Values estimated by a neural network for known or invented materials

When Ba2LuAg5S6 [C2/m] (at 300 K) is calculated with ML-r2SCAN, the frequency below which heat is carried (90%) is 126 cm-1.
We ran ML-r2SCAN on YSc2AuSe6 [Fdd2] (at T = 300 K) and found that its frequency below which heat is carried (90%) is 93 cm-1.
We ran ML-r2SCAN on RhY3Tl4O12 [Pm] (at T = 300 K) and found that its frequency below which heat is carried (90%) is 212 cm-1.
We ran ML-r²SCAN+rVV10 on Na2BaCl4 [P4/mmm] (at T = 300 K) and found that its frequency below which heat is carried (90%) is 135 cm-1.
We ran ML-r2SCAN on CdCaF4 [I41/amd] (at T = 300 K) and found that its frequency below which heat is carried (90%) is 247 cm-1.
When La2GeCl2 [R-3m] (at T = 300 K) is calculated with ML-r²SCAN+rVV10, the frequency below which heat is carried (90%) is 112 cm-1.
When YCrMoO4F5 [C2/c] (at 300 K) is calculated with ML-r²SCAN+U, the frequency below which heat is carried (90%) is 332 cm-1.
When Cr2VGeO6 [P1] (at T = 300 K) is calculated with ML-r²SCAN+U, the frequency below which heat is carried (90%) is 216 cm-1.
We ran ML-r²SCAN+U on CaCrSn2O6 [C2] (at 300 K) and found that its frequency below which heat is carried (90%) is 164 cm-1.
We ran ML-r2SCAN on Pr2CF2 [P-3m1] (at T = 300 K) and found that its frequency below which heat is carried (90%) is 190 cm-1.
We ran ML-r²SCAN+rVV10 on AgZn2InS4 [I-42m] (at T = 300 K) and found that its frequency below which heat is carried (90%) is 97 cm-1.
We ran ML-r²SCAN+rVV10 on Ba3Nb2VO9 [P-3m1] (at T = 300 K) and found that its frequency below which heat is carried (90%) is 251 cm-1.
When Ba3TeS2 [Cc] (at T = 300 K) is calculated with ML-r²SCAN+rVV10, the frequency below which heat is carried (90%) is 76 cm-1.
We ran ML-r²SCAN+U on MnIn2SeO7 [P-1] (at T = 300 K) and found that its frequency below which heat is carried (90%) is 148 cm-1.
When K6Na3AlSb4 [P63/mmc] (at T = 300 K) is calculated with ML-r²SCAN+rVV10, the frequency below which heat is carried (90%) is 73.5 cm-1.
When K3HPo [Pm-3m] (at T = 300 K) is calculated with ML-r²SCAN+rVV10, the frequency below which heat is carried (90%) is 98 cm-1.
We ran ML-r²SCAN+rVV10 on BaCeAlS4 [P21/m] (at T = 300 K) and found that its frequency below which heat is carried (90%) is 206 cm-1.
When K2PtO3 [Fddd] (at T = 300 K) is calculated with ML-r2SCAN, the frequency below which heat is carried (90%) is 191 cm-1.
When Na2KBP2 [C2/m] (at 300 K) is calculated with ML-r²SCAN+rVV10, the frequency below which heat is carried (90%) is 137 cm-1.
When CuZn(SeO3)2 [C2/m] (at T = 300 K) is calculated with ML-r2SCAN, the frequency below which heat is carried (90%) is 179 cm-1.
When Ho4Cr2O9 [P-3c1] (at 300 K) is calculated with ML-r²SCAN+U, the frequency below which heat is carried (90%) is 132 cm-1.
We ran ML-r2SCAN on AgAlCr4S8 [F-43m] (at T = 300 K) and found that its frequency below which heat is carried (90%) is 158 cm-1.
When Sr2CaAu3F15 [C2] (at T = 300 K) is calculated with ML-r2SCAN, the frequency below which heat is carried (90%) is 111 cm-1.
When Sr3InN3 [Cmcm] (at T = 300 K) is calculated with ML-r2SCAN, the frequency below which heat is carried (90%) is 154 cm-1.